Values estimated by a neural network for possibly hypothetical materials (not simulated directly):

Calculations on Ca2ScAu6Si [R-3m] with ML-r²SCAN yield a plasma frequency of 4.32 eV.
Calculations on Pt₈Ir₃Fe₁₀InY₄ [P4mm] with ML-r²SCAN yield a plasma frequency of 3.02 eV.
Calculations on Ni2Zn2H [Cmce] with ML-r²SCAN yield a plasma frequency of 4.80 eV.
Calculations on Pd8Au2Ge [P4/mmm] with ML-r²SCAN yield a plasma frequency of 4.75 eV.
Calculations on MoNi4Pd [F-43m] with ML-r²SCAN yield a plasma frequency of 3.19 eV.
With ML-r²SCAN, we obtain for Hf4GaC [Cmcm] a plasma frequency of 3.29 eV.
With ML-r²SCAN, we obtain for Os₃TiSc₂ [P4/mmm] a plasma frequency of 6.59 eV.
With ML-r²SCAN, we obtain for AuAg₂Ca₃ [P4/mmm] a plasma frequency of 6.08 eV.
Calculations on BiNi₂Zr₂ [P4/mbm] with ML-r²SCAN yield a plasma frequency of 3.28 eV.
With ML-r²SCAN, we obtain for Mo3Ag2Si5 [P4mm] a plasma frequency of 2.47 eV.
With ML-r²SCAN, we obtain for GaZn₂Ni [P6₃/mmc] a plasma frequency of 6.31 eV.
Calculations on Sb₅TaSn₆ [Immm] with ML-r²SCAN yield a plasma frequency of 5.07 eV.
With ML-r²SCAN, we obtain for Nb₃AsS₆ [P6₃22] a plasma frequency of 1.75 eV.
Calculations on PtLa₂Si₂ [P4/mbm] with ML-r²SCAN yield a plasma frequency of 2.49 eV.
With ML-r²SCAN, we obtain for Os₄ScHo [P6₃mc] a plasma frequency of 3.17 eV.
Calculations on Al₅Sc₄Zr₆Ge₅ [P31m] with ML-r²SCAN yield a plasma frequency of 2.23 eV.
With ML-r²SCAN, we obtain for NiGa₆Gd₂B [P31m] a plasma frequency of 3.41 eV.
With ML-r²SCAN, we obtain for ScCo7 [Fm-3m] a plasma frequency of 4.41 eV.
With ML-r²SCAN, we obtain for Zr2Nb6MoPb [P4/mmm] a plasma frequency of 4.20 eV.
Calculations on Al₂Fe₇Sc₃ [R3̄m] with ML-r²SCAN yield a plasma frequency of 2.86 eV.
With ML-r²SCAN, we obtain for AgCoCa₂ [Amm2] a plasma frequency of 2.41 eV.
Calculations on PtPd₂Ir₃Sn₂GaTi₃ [I4̄m2] with ML-r²SCAN yield a plasma frequency of 2.46 eV.
With ML-r²SCAN, we obtain for Cu₂Ta₂Ca₃H₁₁F₁₂ [Cm] a plasma frequency of 0.71 eV.
With ML-r2SCAN+U, we obtain for PrMn7O12 [C2/m] a plasma frequency of 2.35 eV.